Estimates only: a machine-learned model predicted what each named method would give, and no value below is a calculation or measurement. Some random noise has been added.

The value we adopt for the ML-predicted DFT-r2SCAN segregation energy per dopant atom of the ZrAg/silicon(100) heterointerface hosting interstitial Zn (remark: an idealized interface) is -3.0 eV.
The ML-predicted DFT-HSE06 binding energy (positive if they attract) (between neutral defects) for the V(O)-As(Sn) associate in rutile SnO2 (#136) is 0.7 eV.
When the La–Ni complex (La_Ge–Ni_i) in α-Ge is treated with ML-predicted DFT-HSE06, the association energy (neutral defects, > 0 is attractive) is 1.8 eV.
Density functional theory with ML-predicted DFT-r2SCAN puts the solute segregation energy (energy with the dopant at its preferred interface site less that with it in the semiconductor) for ruthenium dioxide (rutile type) on silicon(100) with the N interstitial at the interface (remark: an idealized interface) at -3.5 eV.
